Calculated results with some random noise added

{"formula": "Si (silicon)", "case": "Au–vacancy pair", "xc": "approximate HSE06", "E_bind (neutral pair from neutral constituents, positive means attraction) [eV]": 3.36}